Rough figures, taken from calculations and perturbed at random

polar orthorhombic HfO2, Mg on the Hf sublattice with substitutional Ti on the Hf site as its nearest neighbour | approximate HSE06 | charge-conserving binding energy for Mg_Hf(-2) + Ti_Hf(0) → Mg_Hf–Ti_Hf(-2): 0.22 eV
silicon, 0 state of mobile interstitial Zn | approximate r2SCAN | migration barrier (in all three dimensions): 1.33 eV
4H-carborundum, Al replacing Si neighboring vanadium replacing Si | approximate HSE06 | binding energy of the complex (positive if bound) for Al_Si (q = -1) + vanadium_Si (q = 0) -> (Al_Si-vanadium_Si) (q = -1): 0.3 eV
Al2O3 [R-3c], C_O bound to a nearest-neighbour O vacancy, q = 0, corundum | approximate r2SCAN | hopping barrier for long-range diffusion (in all three dimensions): 2.85 eV
HfZrO4 [Pc], Y at a site normally held by Hf directly beside one Al atom in place of a host Zr atom, an ordered alloy | approximate HSE06 (remark: the host may rearrange around Al_Zr–Y_Hf(+1)) | (+1/0) level measured from the valence band maximum: 0.38 eV
m-ZrO2, vacant O site in the first coordination shell of substitutional Ta on the Zr site | approximate HSE06 | binding energy in the neutral charge state: 0.73 eV